Estimated by a model fitted to DFT

We ran ML-HSE06 on one Fe atom in an interstitial position immediately neighbouring Mn on the Ga sublattice in wurtzite GaN and found that its binding energy of the +2 complex is 0.92 eV.
When an arsenic atom occupying an oxygen site paired with a Zn_Zr substitution in monoclinic ZrO2 is calculated with ML-HSE06 (remark: shallow levels aren't counted), the transition level above valence band (-1/-2) is 3.11 eV.
We ran estimated HSE06 on substitutional Zn on the Si site as a nearest neighbour of the Si vacancy in sinoite (Si2N2O) (remark: shallow levels aren't counted) and found that its E_C − ε(-1/-2) is 3.7 eV.
We ran estimated HSE06 on the nearest-neighbour configuration of one Ag atom in place of a host Ge atom and an extra K atom between lattice sites in zinc-blende SiGe (an ordered alloy) and found that its binding energy of the pair in charge state 0 is 0.73 eV.
When a complex of a Co atom at an interstitial site and a Cr_i interstitial in cubic diamond (C) is calculated with surrogate HSE06, the pair binding energy for a Fermi level at the valence band's top is -1.38 eV.
When an Al substitutional complexed with the vanadium interstitial in diamond cubic silicon is calculated with estimated HSE06, the pair binding energy for Al_Si′ + vanadiumᵢ•• + h⁺ ⇌ (Al_Si-vanadiumᵢ)•• (positive if bound) is 1.19 eV.
When Si-site Ru with an adjacent Si vacancy [+1] in 4H-SiC is calculated with ML-predicted r2SCAN, the migration enthalpy is 4.98 eV.
We ran estimated r2SCAN on mobile interstitial Ga carrying total charge -1 in AlN in P63mc (wurtzite) and found that its migration barrier is 1.31 eV.
When B on Si's site next to Mo on Hf's site in HfSiO4 in I41/amd is calculated with surrogate HSE06 (remark: shallow levels aren't counted), the E_C − ε(-2/-3) is 0.55 eV.
When a complex of Zn at a Sn site and a Li_i interstitial in rutile SnO2 is calculated with estimated HSE06, the E_B (neutral) is 2.9 eV.
When Ca at a site normally held by In and Mn at a site normally held by In on neighbouring sites in bixbyite In2O3 in Ia-3 is calculated with surrogate HSE06 (remark: shallow levels aren't counted), the thermodynamic +2/+1 level above the valence band is 0.07 eV.
We ran surrogate HSE06 on the Sb interstitial [+3] in MgO in Fm-3m (rock-salt) and found that its migration barrier is 2.31 eV.